Surrogate-model predictions

Compound & Symmetry & System & Theory & Remark & Result \\
\hline
β-Si3N4 & P63/m & As on Si's site next to C on N's site & estimated hybrid DFT (HSE06) & shallow levels aren't counted & trap level Et − Ev (2+/+) 0.32 eV \\
wurtzite AlN & P63mc & P on N's site next to Sc on Al's site & ML-estimated hybrid DFT (HSE06) & - & binding energy for (P_N–Sc_Al) (q = +1) from P_N (q = +1) + Sc_Al (q = 0) (isolated defects minus complex) 0.15 eV \\
4H-SiC & P6_3mc & vacancy-assisted diffusion of substitutional Lu on Si sites, q = -2 & ML-DFT (r2SCAN) & - & migration barrier 3.52 eV \\
AlAs & - & diffusion of interstitial Se, q = 0 & ML-predicted DFT (r2SCAN) & - & migration barrier 1.13 eV \\
ZnO & P63mc & Si migration by the interstitial mechanism, wurtzite, charge 0 & estimated DFT (r2SCAN) & - & migration barrier 0.95 eV \\
rhombohedral LiTaO3 & R3c & diffusion of interstitial Mn, q = 0 & surrogate DFT (r2SCAN) & - & migration barrier 0.91 eV \\
HfSiO4 & I4_1/amd & N_O-Sn_Si complex & ML-predicted hybrid DFT (HSE06) & shallow levels aren't counted & trap level Et − Ev (4+/3+) 1.01 eV \\
anatase (TiO2) & - & Fe_Ti-Nb_Ti complex & ML-predicted hybrid DFT (HSE06) & shallow levels aren't counted & trap level Et − Ev (3+/2+) 0.5 eV \\